Rough figures, taken from calculations and perturbed at random.

At the approximate r²SCAN level, the ΔE_seg (GaAs bulk → interface) for Cu as an interstitial at the interface of GaAs on Ge(110) (1.46×10¹⁴ per cm²) (remark: another sort of site lies lower) is about -0.19 eV.
With approximate HSE06, the ΔE_seg (GaAs bulk → interface) for Ga- or In-site Fe at the In0.25Ga0.75As-on-GaAs(001) interface (1.56×10¹⁴ per cm²) is -0.12 eV.
Entry for Ga- or In-site Al at the In0.25Ga0.75As-on-GaAs(001) interface (0.78×10¹⁴ per cm²): approximate r²SCAN ΔE_seg (GaAs bulk → interface) = about -0.05 eV.
The E(impurity at interface) − E(impurity in bulk Si) obtained with approximate r²SCAN for the Ge/Si(111) heterojunction with Be on an interfacial Ge or Si site (1.95×10¹⁴ per cm²) is about -1.1 eV.
Question: For Al- or Ga-site Ge at the Al0.5Ga0.5As-on-GaAs(001) interface (1.56×10¹⁴ per cm²), what is the ΔE_seg (Al0.5Ga0.5As bulk → interface) in approximate r²SCAN? Answer: 0.01 eV.
With the approximate r²SCAN functional, the ΔE_seg (InP bulk → interface) for As- or P-site O at the In0.5Ga0.5As-on-InP(001) interface (1.43×10¹⁴ per cm²) works out to about 0.0 eV.
For the ΔE_seg (Si0.75Ge0.25 bulk → interface) of substitutional N on Ge or Si sites at the Si/Si0.75Ge0.25(001) heterointerface (1.66×10¹⁴ per cm²) (remark: another sort of site lies lower; the alloy is an ordered stand-in; a nearly equal site gives another shift), approximate r²SCAN yields about 0.0 eV.
As for Sn in place of Ge or Si at the interface of Si0.5Ge0.5 on Si(110) (0.6×10¹⁴ per cm²) (remark: the alloy is an ordered stand-in), the ΔE_seg (Si0.5Ge0.5 bulk → interface) with approximate r²SCAN comes out at 0.0 eV.
Note that the approximate HSE06 E(impurity at interface) − E(impurity in bulk Si) for Se in place of Si at the interface of GaP on Si(001) (1.69×10¹⁴ per cm²) is -0.15 eV.
Estimated ΔE_seg (Si0.5Ge0.5 bulk → interface) for Al in place of Ge or Si at the interface of Si0.5Ge0.5 on Si(111) (1.95×10¹⁴ per cm²) (remark: the alloy is an ordered stand-in) (approximate r²SCAN): about -0.1 eV.
With the approximate HSE06 functional, the ΔE_seg (Al0.25Ga0.75N bulk → interface) for Al- or Ga-site B at the Al0.25Ga0.75N-on-GaN(0001) interface (2.85×10¹⁴ per cm²) works out to about 0.1 eV.
Approximate r²SCAN ΔE_seg (GaAs bulk → interface) for B in place of Al or Ga at the interface of Al0.5Ga0.5As on GaAs(001) (0.78×10¹⁴ per cm²): 0.07 eV.
For the Cu interstitial at the interface between Si0.75Ge0.25 and the Si(110) substrate (0.6×10¹⁴ per cm²) (remark: the alloy is an ordered stand-in), approximate r²SCAN gives the E(impurity at interface) − E(impurity in bulk Si) as -0.03 eV.
For substitutional Mg on Ge or Si sites at the Si0.5Ge0.5/Ge(001) interface (0.78×10¹⁴ per cm²) (remark: the alloy is an ordered stand-in), the approximate r²SCAN E(impurity at interface) − E(impurity in bulk Ge) is 0.0 eV.
According to approximate r²SCAN, the ΔE_seg (GaAs bulk → interface) for the Se-on-As substitutional defect at the interface of In0.25Ga0.75As on (001)-oriented GaAs (1.56×10¹⁴ per cm²) equals -0.1 eV.
The short answer is that the approximate HSE06 ΔE_seg (GaAs bulk → interface) for As- or P-site Se at the In0.5Ga0.5P-on-GaAs(001) interface (1.56×10¹⁴ per cm²) is -0.14 eV.
Q: What is the approximate r²SCAN E(impurity at interface) − E(impurity in bulk Si) for the H interstitial at the interface between Si0.5Ge0.5 and the Si(110) substrate (1.19×10¹⁴ per cm²) (remark: the alloy is an ordered stand-in)? A: about -0.03 eV.
